# Machine-learning estimates

ML-r²SCAN gives Be₂LaO₈TaZn₂ (P4/mmm, #123) a hole density of states mass of 2.9 m_e.
ML-r²SCAN+rVV10 gives Na2LaUSe4 (P2/m) a hole density of states mass of 4 m_e.
ML-r²SCAN predicts that Ba₃Li₂N₂Se₂Sr (P3̄m1, #164) has a hole density of states mass of 2.6 m_e.
ML-r²SCAN+U gives LiMnNaO₂ (C2/m, #12) a hole density of states mass of 11 m_e.
ML-r²SCAN gives FPuS (P2/c, #13) a hole density of states mass of 5 m_e.
ML-r²SCAN+rVV10 predicts that HfHSBr (R3m) has a hole density of states mass of 2.7 m_e.
ML-HSE predicts that LuIrO5 (P-1) has a hole density of states mass of 5 m_e.
ML-r²SCAN+rVV10 gives RbTe2 (Pa-3) a hole density of states mass of 7 m_e.
ML-r²SCAN predicts that Ac₂Al₄Hf₃Na₁₀O₂₁ (C2/m, #12) has a hole density of states mass of 5 m_e.
ML-r²SCAN+rVV10 gives C₂₈H₃₂ClCuAs₈S₄ (I4̄, #82) a hole density of states mass of 14 m_e.
ML-r²SCAN+U predicts that FeSc2SiO6 (P1) has a hole density of states mass of 20 m_e.
ML-r²SCAN predicts that AlGaLa₂O₆ (C2/m, #12) has a hole density of states mass of 3.4 m_e.